Q: What does ML-DFT-HSE06 give for monoclinic Al$_{2}$Si$_{2}$O$_{7}$ in #12?
A: The ε(0) is 8.

Q: What does ML-r2SCAN+U and HSE06 give for Ba8PrZnRu3O18 in Pmmn?
A: The ε(0) is 25.

Q: What does ML-r2SCAN and r2SCAN+rVV10 give for monoclinic C$_{14}$H$_{18}$MgO in #15?
A: The ε(0) is 3.6.

Q: What does ML-DFT-r2SCAN give for Hg2Cd2ZnTe5 in C2?
A: The ε(0) is 15.